{"formula": "N6 Sn1 Ti3 Zn1", "sg": "P1", "xc": "ML-r2SCAN", "modulus of rigidity [GPa]": 67}
{"formula": "Fe3 Pd1 Sn1 Ti2 Zn1", "sg": "R3", "xc": "ML-r2SCAN", "modulus of rigidity [GPa]": 54}